Estimates, from a fitted model

For each compound: ML-estimated fundamental gap [eV]; ML-estimated enthalpy of formation [eV per atom]; ML-estimated static permittivity; ML-estimated high-frequency relative permittivity; ML-estimated average atomic volume [Å³]
In0.81Sb1.19Te0.3 | 0.29 -0.18 25 17.0 30.3
Ga1.57Sn0.43O3 | 4.40 -2.15 11 3.54 11.60
Nb$_{1.66}$Ta$_{0.34}$Tl$_{4}$Se$_{11}$ | 1.23 -0.50 20 8.3 28.1
SnAsTe$_{3}$ | 0.54 -0.15 80 29.9 30.3
TiCoAs$_{0.8}$Si$_{0.2}$ | 0.76 -0.81 24 16.5 13.77
Dy₃InS₆ | 2.07 -1.93 18 6.7 22.4
Na$_{6}$KSi$_{2}$BSe$_{9}$ | 2.76 -1.01 9 4.15 25.8
Y$_{2}$SeO$_{2}$ | 3.69 -3.57 13 4.89 17.14
Cd0.27Ca0.73Se | 2.85 -1.81 13 5.8 25.7
Ba9CaSn3O4 | 0.52 -1.72 29 12.1 30.8
SrSiAg2Se4 | 1.60 -0.85 12 6.7 24.7
Na$_{6}$Si$_{2}$B$_{4}$S$_{6}$O$_{31}$ | 7.53 -2.13 5.8 2.36 11.69
Na0.04AlBi0.96O3 | 3.53 -2.34 51 5.0 11.72
AgBS$_{2}$ | 3.36 -0.36 8 6.3 16.60
TbKS$_{4}$ | 2.42 -1.46 10 5.3 23.7
K2TiTeO6 | 2.87 -2.21 31 4.15 12.51